ML estimates for materials that may not exist

[ML-PBEsol] HfFe4B(10-13) surface (P6/mmm, #191): electron work function = 4.29 eV
[ML-r2SCAN] Nb2Fe3Ge (P63/mmc), (10-12) surface: electron work function = 3.85 eV
[ML-r2SCAN] HoSc2Ir9(10-11) surface (R-3m, #166): electron work function = 3.84 eV
[ML-r2SCAN] padmaite (PdBiSe), (100)-oriented surface: electron work function = 4.59 eV
[ML-r2SCAN] tungsten phosphide(131) surface (Cmcm, #63): electron work function = 4.59 eV
[ML-r2SCAN] CaAgZn2Al2(0001) surface (P-3m1, #164): electron work function = 2.60 eV
[ML-r2SCAN] Ca3Ni3Ga8 (Immm), (100) surface: electron work function = 3.90 eV
[ML-r2SCAN+rVV10] RhAuBi4 (C2/m), (010) surface: electron work function = 4.17 eV
[ML-r2SCAN] BaPtH3 (Pm-3m), (111) surface: electron work function = 2.61 eV
[ML-r2SCAN] Pd2IrTe2(010) surface (Ibam, #72): electron work function = 4.54 eV
[ML-PBEsol] W3Ir(110) surface (Pm-3n, #223): electron work function = 4.65 eV
[ML-r2SCAN] HoIn3(21-31) surface (P6_3/mmc, #194): electron work function = 4.01 eV